Machine-learning estimates, not calculations

We ran surrogate r2SCAN+rVV10 on Al3Sc(111) in contact with S-terminated 211 MAX-type Ti2SC(0001) (remark: this method has passed no lab check, and failed one on pairs that react) and found that its work of separation is 1.94 J/m². We ran surrogate r2SCAN+rVV10 on hexagonal YCu5(10-10) on top of cubic ScSe(100) and found that its work of separation is 1.42 J/m². We ran surrogate r2SCAN+rVV10 on Pm-3m Ca3SnO(100) on F-43m ErAuSn(110) and found that its work of separation is 1.31 J/m². We ran surrogate r2SCAN+rVV10 on trigonal Zr5Te6(11-20) on top of trigonal Ni2In3(01-11) and found that its work of separation is 1.58 J/m². We ran surrogate r2SCAN+rVV10 on cubic BaMoO3(111) on top of cubic Al(100) and found that its work of separation is 2.65 J/m². We ran surrogate r2SCAN+rVV10 on cubic LuIr2(100) on top of cubic Mo(111) and found that its work of separation is 4.64 J/m². We ran surrogate r2SCAN+rVV10 on cubic Ti3AlC(100) on top of tetragonal Cu2ZnSnSe4(100) (remark: this method failed a lab check: work of separation) and found that its work of separation is 2.58 J/m². When cubic NbIr3(100) on top of orthorhombic SrSn(111) is calculated with surrogate r2SCAN+rVV10, the work of separation is 3.27 J/m². We ran surrogate r2SCAN+rVV10 on F-43m LuNiSb(110) on P63/mmc WSe2(0001) and found that its work of separation is 0.6 J/m². We ran surrogate r2SCAN+rVV10 on Hf(0001) on Nb2C(01−12) (anti-CdI2 structure) (remark: this method has passed no lab check, and failed one on pairs that react) and found that its work of separation is 3.77 J/m². We ran surrogate r2SCAN+rVV10 on hexagonal Sc5Ge3(0001) on top of trigonal BaMg2P2(0001) (remark: this method failed a lab check: work of separation) and found that its work of separation is 1.93 J/m². When cubic Rh(111) on top of hexagonal CoSn(20-21) is calculated with surrogate r2SCAN+rVV10, the work of separation is 3.82 J/m².